crystal; method; remark; W_sep (unrelaxed) [J/m^2]
W3Pb deposited on a-ZrO2; ML-DFT-r2SCAN; a learned potential made the glass; 0.6
largely disordered Tl deposited on a-HfO2, with 2 O/nm² at the interface; ML-DFT-r2SCAN; a learned potential made the glass; 1.6
crystalline TaRuN2 deposited on a-Al2O3; ML-DFT-r2SCAN; a learned potential made the glass; 1.3
largely disordered Cu3Ba on amorphous ZrO2; ML-DFT-r2SCAN; a learned potential made the glass; 2.4
largely disordered BeW deposited on a-HfO2; ML-DFT-r2SCAN; a learned potential made the glass; 3.3
TaMo deposited on a-SiO2; ML-DFT-r2SCAN; a learned potential made the glass; 2.1
largely disordered IrTi deposited on a-HfSiO4, with 7 O/nm² at the interface; ML-DFT-r2SCAN; a learned potential made the glass; 2.4
crystalline Ti3TaC4 deposited on a-Al2O3; ML-DFT-r2SCAN; a learned potential made the glass; 1.1
crystalline Zr3NiN4 deposited on a-ZrO2, with 2 O/nm² at the interface; ML-DFT-r2SCAN; a learned potential made the glass; 4.3
crystalline Pd deposited on a-HfO2; ML-DFT-r2SCAN; a learned potential made the glass; 1.1
largely disordered La deposited on a-ZrO2; ML-DFT-r2SCAN; a learned potential made the glass; 4.2
crystalline SnInC2 on amorphous ZrO2; ML-DFT-r2SCAN; a learned potential made the glass; 1.3
OsTi deposited on a-HfO2; ML-DFT-r2SCAN; a learned potential made the glass; 3.5
MgTi deposited on a-SiO2; ML-DFT-r2SCAN; a learned potential made the glass; 1.4
TaZr deposited on a-HfSiO4, with 2 O/nm² at the interface; ML-DFT-r2SCAN; a learned potential made the glass; 2.5
W3Rh deposited on a-HfO2; ML-DFT-r2SCAN; a learned potential made the glass; 2.7
Zn3Hf on amorphous HfO2 with 4.5 O/nm² between them; ML-DFT-r2SCAN; a learned potential made the glass; 3.7
largely disordered PdY deposited on a-HfO2; ML-DFT-r2SCAN; a learned potential made the glass; 3.7
ScSb deposited on a-HfO2; ML-DFT-r2SCAN; a learned potential made the glass; 2.0
ReLu deposited on a-Al2O3; ML-DFT-r2SCAN; a learned potential made the glass; 3.2
Re3Si deposited on a-ZrO2, with 2 O/nm² at the interface; ML-DFT-r2SCAN; a learned potential made the glass; 2.5
largely disordered Ti3Ga deposited on a-HfO2, with 2 O/nm² at the interface; ML-DFT-r2SCAN; a learned potential made the glass; 4.0
crystalline Zr3TaC4 deposited on a-HfO2, with 7 O/nm² at the interface; ML-DFT-r2SCAN; a learned potential made the glass; 2.4
crystalline W3Nb deposited on a-ZrO2; ML-DFT-r2SCAN; a learned potential made the glass; 3.3